P-3m1 CaMg2Sb2(0001) on Fm-3m CaO(100) by ML-r²SCAN+rVV10 with HSE06 band edges → barrier height for holes going from the film to the substrate 3.19 eV
CaF₂(110)/cubic C(100) heterojunction by ML-r²SCAN+rVV10 with HSE06 band edges → barrier height for holes going from the film to the substrate -2.53 eV
t-HfO₂(001)/AgLaOS(001) heterojunction by ML-r²SCAN+rVV10 with HSE06 band edges → barrier height for holes going from the film to the substrate -4.22 eV
Sr₃V₂O₈(0001)/Ag₂GeS₃(100) heterojunction by ML-r²SCAN+rVV10 with HSE06 band edges → barrier height for holes going from the film to the substrate -0.91 eV
cubic CdS(110)/SrTiO₃(100) heterojunction by ML-r²SCAN+rVV10 with HSE06 band edges → barrier height for holes going from the film to the substrate 1.28 eV
LaCuO₂(011̄2)/ZnSe(110) heterojunction by ML-r²SCAN+rVV10 with HSE06 band edges → barrier height for holes going from the film to the substrate -0.50 eV
CaS(100)/ZrGeTe₄(010) heterojunction by ML-r²SCAN+rVV10 with HSE06 band edges → barrier height for holes going from the film to the substrate -0.89 eV
YAlO₃(001)/K₂O(111) heterojunction by ML-r²SCAN+rVV10 with HSE06 band edges → barrier height for holes going from the film to the substrate -3.37 eV
P63/m Si3N4(11-20) on Fd-3m Ag2MoO4(110) by ML-r²SCAN+rVV10 with HSE06 band edges → barrier height for holes going from the film to the substrate -0.46 eV
MgI₂(0001)/YF₃(010) heterojunction by ML-r²SCAN+rVV10 with HSE06 band edges → barrier height for holes going from the film to the substrate 4.09 eV
P63mc BeO(11-20) on F-43m LuNiSb(110) by ML-r²SCAN+rVV10 with HSE06 band edges → barrier height for holes going from the film to the substrate -5.36 eV
YTaO₄(001)/Bi₂Al₄O₉(010) heterojunction by ML-r²SCAN+rVV10 with HSE06 band edges → barrier height for holes going from the film to the substrate -1.09 eV
CdBr₂(0001) [4H polytype]/Ca₂PI(0001) heterojunction by ML-r²SCAN+rVV10 with HSE06 band edges → barrier height for holes going from the film to the substrate -2.43 eV
tetragonal PbTiO₃(100)/Sr₃GeO(100) heterojunction by ML-r²SCAN+rVV10 with HSE06 band edges → barrier height for holes going from the film to the substrate -2.87 eV
Pb₂ZrTiO₆(110) [perovskite (100)]/Sb₂Se₃(100) heterojunction, coincidence cell 2 by ML-r²SCAN+rVV10 with HSE06 band edges → barrier height for holes going from the film to the substrate -0.50 eV
La₂SiO₅(100)/Ba₂CaWO₆(001) heterojunction by ML-r²SCAN+rVV10 with HSE06 band edges → barrier height for holes going from the film to the substrate -0.15 eV
P-3m1 PtS2(0001) on F-43m GaN(100) by ML-r²SCAN+rVV10 with HSE06 band edges → barrier height for holes going from the film to the substrate 1.43 eV
BaO(100)/Gd₂Sn₂O₇(110) heterojunction by ML-r²SCAN+rVV10 with HSE06 band edges (remark: 4f levels left out) → barrier height for holes going from the film to the substrate 1.52 eV
Fm-3m K2O(111) on Fm-3m MgO(100) by ML-r²SCAN+rVV10 with HSE06 band edges → barrier height for holes going from the film to the substrate 2.94 eV
YPtSb(110)/WS₂(0001) heterojunction by ML-r²SCAN+rVV10 with HSE06 band edges → barrier height for holes going from the film to the substrate 1.29 eV
Cmc21 SrBi2Ta2O9(100) on P63/mmc MoS2(0001) by ML-r²SCAN+rVV10 with HSE06 band edges → barrier height for holes going from the film to the substrate -2.48 eV
Fm-3m LiCl(100) on Pnma La2TiO5(001) by ML-r²SCAN+rVV10 with HSE06 band edges → barrier height for holes going from the film to the substrate -0.57 eV
BaSi₂O₅(100)/t-ZrO₂(001) heterojunction by ML-r²SCAN+rVV10 with HSE06 band edges → barrier height for holes going from the film to the substrate 1.91 eV
Zn₂PN₃(100)/GaP(110) heterojunction by ML-r²SCAN+rVV10 with HSE06 band edges → barrier height for holes going from the film to the substrate -1.05 eV